Machine-learning estimates, not calculations

Task: estimate the ML-estimated DFT (r2SCAN) result for Cu migration by the vacancy mechanism in Al2O3 in R-3c (corundum, on Al's site, paired with a vacancy of Al, charge -5).
Answer: migration barrier 2.26 eV

Q: What does estimated DFT (r2SCAN) give for Sn migration by the interstitial mechanism in ZnTe in F-43m (zinc-blende, charge +2)?
A: The migration barrier is 1.05 eV.

Q: What does surrogate DFT (r2SCAN) give for Cr_i migration in germanium(IV) oxide in P4_2/mnm, No. 136 (rutile, singly positive)?
A: The migration barrier is 0.54 eV.

Q: What does ML-estimated hybrid DFT (HSE06) give for Ag on Si's site next to a vacancy of Si in Si2N2O in Cmc21 (remark: shallow levels aren't counted)?
A: The (5-/6-) CTL below the CBM is 2.09 eV.